ML estimates for possibly hypothetical materials (not calculations):

Calculations on the β-AlGa₀.₇₅In₀.₂₅O₃/β-Ga₀.₅Al₁.₅O₃ heterojunction, strained to β-Al₁.₂₅Ga₀.₇₅O₃ (010) with an ML model of a dielectric-dependent hybrid+SOC (remark: this method failed a lab check) yield a valence band discontinuity ΔE_v (positive if higher in β-AlIn₀.₂₅Ga₀.₇₅O₃) of 0.1 eV.
Calculations on β-Al0.5Ga1.5O3/β-Al1.25Ga0.75O3 on β-Ga2O3(001) with an ML model of a dielectric-dependent hybrid+SOC (remark: this method failed a lab check) yield a valence band discontinuity ΔE_v (positive if higher in β-Al₀.₅Ga₁.₅O₃) of 0.2 eV.
Calculations on the β-In₀.₂₅Al₀.₇₅GaO₃/β-Al₁.₂₅In₀.₅Ga₀.₂₅O₃ heterojunction, strained to β-Ga₂O₃ (001) with an ML model of a dielectric-dependent hybrid+SOC (remark: this method failed a lab check) yield a valence band discontinuity ΔE_v (positive if higher in β-Al₀.₇₅In₀.₂₅GaO₃) of 0.1 eV.
Calculations on the KSb₀.₇₅Ta₀.₂₅O₃/KSb₀.₂₅Ta₀.₇₅O₃ heterojunction, strained to KTa₀.₂₅Sb₀.₇₅O₃ (001) with an ML model of a dielectric-dependent hybrid+SOC (remark: this method failed a lab check) yield a valence band discontinuity ΔE_v (positive if higher in KTa₀.₂₅Sb₀.₇₅O₃) of -0.1 eV.
Calculations on the LaScO₃/PbSnO₃ heterojunction, strained to CaZr₀.₇₅Ti₀.₂₅O₃ (001) with an ML model of a dielectric-dependent hybrid+SOC (remark: this method failed a lab check) yield a valence band discontinuity ΔE_v (positive if higher in LaScO₃) of -0.5 eV.
With an ML model of a dielectric-dependent hybrid+SOC, we obtain for the β-Al₀.₂₅In₀.₅Ga₁.₂₅O₃/β-Al₁.₂₅In₀.₅Ga₀.₂₅O₃ heterojunction, strained to β-Ga₂O₃ (001) (remark: this method failed a lab check) a valence band discontinuity ΔE_v (positive if higher in β-Al₀.₂₅In₀.₅Ga₁.₂₅O₃) of 0.3 eV.
Calculations on the LaLuO₃/Ag₀.₅K₀.₅NbO₃ heterojunction, strained to GdScO₃ (001) with an ML model of a dielectric-dependent hybrid+SOC (remark: this method failed a lab check) yield a valence band discontinuity ΔE_v (positive if higher in LaLuO₃) of 0.1 eV.
With an ML model of a dielectric-dependent hybrid+SOC, we obtain for the Ba₀.₅Sr₀.₅Zr₀.₂₅Ti₀.₇₅O₃/SrTi₀.₅Sn₀.₅O₃ heterojunction, strained to SrTiO₃ (001) (remark: this method failed a lab check) a valence band discontinuity ΔE_v (positive if higher in Ba₀.₅Sr₀.₅Zr₀.₂₅Ti₀.₇₅O₃) of 0.5 eV.
Calculations on the β-Ga₁.₅In₀.₅O₃/β-Ga₁.₇₅Al₀.₂₅O₃ heterojunction, strained to β-Ga₂O₃ (010) with an ML model of a dielectric-dependent hybrid+SOC (remark: this method failed a lab check) yield a valence band discontinuity ΔE_v (positive if higher in β-In₀.₅Ga₁.₅O₃) of 0.0 eV.
With an ML model of a dielectric-dependent hybrid+SOC, we obtain for the KNbO₃/Ca₀.₅Ba₀.₅HfO₃ heterojunction, strained to AgNbO₃ (001) (remark: this method failed a lab check) a valence band discontinuity ΔE_v (positive if higher in KNbO₃) of 0.2 eV.
With an ML model of a dielectric-dependent hybrid+SOC, we obtain for the PbZrO₃/Na₀.₅K₀.₅NbO₃ heterojunction, strained to Ba₀.₅Ca₀.₅ZrO₃ (001) (remark: this method failed a lab check) a valence band discontinuity ΔE_v (positive if higher in PbZrO₃) of 0.5 eV.
Calculations on BiAl0.5Sc0.5O3/Sr0.5Pb0.5TiO3 on Sr0.5Pb0.5TiO3(001) with an ML model of a dielectric-dependent hybrid+SOC (remark: this method failed a lab check) yield a valence band discontinuity ΔE_v (positive if higher in BiAl₀.₅Sc₀.₅O₃) of -0.3 eV.
With an ML model of a dielectric-dependent hybrid+SOC, we obtain for PbSn0.5Ti0.5O3/LaScO3 on LaGa0.25Sc0.75O3(001) (remark: this method failed a lab check) a valence band discontinuity ΔE_v (positive if higher in PbSn₀.₅Ti₀.₅O₃) of 0.8 eV.
Calculations on the PbZrO₃/LaLu₀.₅Sc₀.₅O₃ heterojunction, strained to SrSnO₃ (001) with an ML model of a dielectric-dependent hybrid+SOC (remark: this method failed a lab check) yield a valence band discontinuity ΔE_v (positive if higher in PbZrO₃) of 0.5 eV.
Calculations on the BiGaO₃/Ca₀.₅Ba₀.₅GeO₃ heterojunction, strained to Ba₀.₅Sr₀.₅TiO₃ (001) with an ML model of a dielectric-dependent hybrid+SOC (remark: this method failed a lab check) yield a valence band discontinuity ΔE_v (positive if higher in BiGaO₃) of 0.9 eV.
Calculations on the CaTi₀.₇₅Hf₀.₂₅O₃/AgTaO₃ heterojunction, strained to SrTiO₃ (001) with an ML model of a dielectric-dependent hybrid+SOC (remark: this method failed a lab check) yield a valence band discontinuity ΔE_v (positive if higher in CaHf₀.₂₅Ti₀.₇₅O₃) of -0.7 eV.